Estimated by a model fitted to DFT

I4/mmm Ba4Sb2O(001)/Cmc2_1 Bi2SiO5(100) junction / estimated r²SCAN+rVV10 / ideal work of separation 1.5 J/m2
Pm-3m ScRh3(100)/I4_1/a SrZnF4(001) junction / estimated r²SCAN+rVV10 (remark: this method failed a lab check: work of separation) / ideal work of separation 1.4 J/m2
I4/mmm In(110) on Pm-3m HoTl(100) / estimated r²SCAN+rVV10 / ideal work of separation 2.1 J/m2
P6_3/mmc Ru(10-11)/C2/c Cu6Sn5(110) junction / estimated r²SCAN+rVV10 / ideal work of separation 3.4 J/m2
I4/mmm TiGa3(001)/I4/mmm Gd2BiO2(001) junction / estimated r²SCAN+rVV10 / ideal work of separation 2.7 J/m2
R-3m NaYS2(0001)/R-3m MgAl2Se4(0001) junction / estimated r²SCAN+rVV10 / ideal work of separation 0.3 J/m2
I4/mmm OsAl2(001)/P-42_1m BaS3(001) junction / estimated r²SCAN+rVV10 / ideal work of separation 1.8 J/m2
P4_2/n Zr3Si(110)/Pm-3m ZrRh3(110) junction / estimated r²SCAN+rVV10 / ideal work of separation 5.5 J/m2
Fm-3m Co2MnGe(100) on C2/c NdB3O6(10-1) / estimated r²SCAN+rVV10 (remark: this method failed a lab check: work of separation) / ideal work of separation 1 J/m2
Pnma ZrPtGe(001)/P-3m1 SrMg2As2(10-11) junction / estimated r²SCAN+rVV10 (remark: this method failed a lab check: work of separation) / ideal work of separation 1.5 J/m2
Pm-3n Nb3Te(110)/F-43m CdSe(110) junction / estimated r²SCAN+rVV10 (remark: this method failed a lab check: work of separation) / ideal work of separation 2.3 J/m2
P63/mcm Ti5Si3(10-11) on P4/mmm MnPt(110) / estimated r²SCAN+rVV10 / ideal work of separation 3.8 J/m2
Pnma PtGe(001)/I-42m Cu2CdSnTe4(101) junction / estimated r²SCAN+rVV10 (remark: this method failed a lab check: work of separation) / ideal work of separation 1.3 J/m2
Im-3m Na(100)/Pm-3m MgAu(111) junction / estimated r²SCAN+rVV10 / ideal work of separation 1.4 J/m2
P4/mmm CuAu(101)/Pbcn FeAl3Si2(100) junction / estimated r²SCAN+rVV10 / ideal work of separation 2.7 J/m2
P4/nmm AcOBr(001)/Pm-3m KMgF3(100) junction / estimated r²SCAN+rVV10 / ideal work of separation 0.3 J/m2
P63/mmc Tc(0001) on Fm-3m Ir(100) / estimated r²SCAN+rVV10 / ideal work of separation 5.9 J/m2
Pm-3m MgAu(100)/Pbcn AlTaO4(010) junction / estimated r²SCAN+rVV10 (remark: this method failed a lab check: work of separation) / ideal work of separation 1.7 J/m2
P6_3/mcm Hf5Ge3(10-10)/P4/nmm CaHCl(001) junction / estimated r²SCAN+rVV10 (remark: this method failed a lab check: work of separation) / ideal work of separation 0.6 J/m2
Pbcn V2C(110)/R-3m PdCoO2(01-12) junction / estimated r²SCAN+rVV10 / ideal work of separation 4.3 J/m2
P6/mmm YGa2(11-20) on P-3m1 Zr5Te6(10-10) / estimated r²SCAN+rVV10 / ideal work of separation 1.6 J/m2
P6_3/mmc MnSb(10-10)/Fd-3m MgAl2O4(110) junction / estimated r²SCAN+rVV10 (remark: this method failed a lab check: work of separation) / ideal work of separation 1.1 J/m2
Pnma IrGe(101)/Pnma MgB4(100) junction / estimated r²SCAN+rVV10 (remark: this method failed a lab check: work of separation) / ideal work of separation 2.2 J/m2
Cmcm InPO4(011)/Cmce Ta3I7(001) junction / estimated r²SCAN+rVV10 / ideal work of separation 0.2 J/m2